Mg3Ca3Sr2 [Immm] was studied in ML-r²SCAN, where its states at the Fermi level equals 0.9 per eV per atom.
Cr4Co16Ni7Mo28Pt [R3m] was studied in ML-r²SCAN, where its zero point energy equals 37 meV/atom.
Within ML-r²SCAN, PdLaSi [I-4m2] is found to have a daylight through a 10 nm film of 36 %.
Within ML-r2SCAN+rVV10, CaRbSbH6 [P312] is found to have a formation energy with spin-orbit coupling of -0.3 eV/atom.
Within ML-r2SCAN+rVV10, SnBa2P2 [P21/c] is found to have a Debye temperature of the mean phonon frequency of 272 K.
Within ML-r²SCAN, LaPd3Bi4O12 [Im-3] is found to have a lowest plasmon of 3 eV.
Within ML-r²SCAN, Zn3Ti2Sr [P6/mmm] is found to have a states at Fermi level with spin-orbit coupling of 0.46 per eV per atom.
Zr3Al6Ba2 [P-62m] was studied in ML-r²SCAN, where its reflectance (633 nm) equals 53 %.
K4Rb4Na3AgBr12 [Cmc21] was studied in ML-r2SCAN+rVV10, where its density equals 3.4 g/cm³.
Within ML-r²SCAN, Fe2CuSe3 [Pnma] is found to have a widest phonon gap of 15 cm-1.
Within ML-r2SCAN+U, Li2ScNi7SbO12 [P-1] is found to have a lead of parallel spins over the best other order of -58 meV per magnetic atom.
In2Cu3Ni3 [Pmmm] was studied in ML-r²SCAN, where its resistivity times mean free path equals 13 ×10⁻¹⁶ Ω m².
MoVLi5O4F5 [Cc] was studied in ML-r2SCAN+U, where its vibrational free energy (600 K) equals -39 meV/atom.
Within ML-r²SCAN, YNiNIn [F-43m] is found to have a sunlight absorbed by an opaque piece of 50 %.
Fe3Hf2Sc2 [R-3m] was studied in ML-r²SCAN, where its elastic constant (C13) equals 57 GPa.
Sr3AgTeO6 [C2/c] was studied in ML-r²SCAN, where its Debye temperature of the mean phonon frequency equals 500 K.
Ni2Cu8InMg [Pmc21] was studied in ML-r²SCAN, where its colour CIELAB (L*) equals 84.
Within ML-r2SCAN+U, SnBaSi4O10 [P4/ncc] is found to have an electron mass (in the ab plane) of 1.6 m_e.
Pd2LaAs2 [P4/nmm] was studied in ML-r²SCAN, where its resistivity times mean free path equals 20 ×10⁻¹⁶ Ω m².
Within ML-r2SCAN+U+rVV10, K2LiVCl6 [Fm-3m] is found to have a distance to the next valence band of its spin of 0.02 eV.
Within ML-r²SCAN, Al5PtRhCu [Imm2] is found to have a plasmonic quality −ε1/ε2 at 633 nm of 0.6.
Within ML-r²SCAN, Mo3InN5 [Cmcm] is found to have a resistivity times mean free path along best axis of 23 ×10⁻¹⁶ Ω m².
Y3RhIr2Zn2Sn [Cmmm] was studied in ML-r²SCAN, where its mean interband ε2 from 800 to 2500 nm equals 42.
Cd2GeSiSb4 [I-4] was studied in ML-r2SCAN+rVV10, where its mean phonon frequency equals 144 cm-1.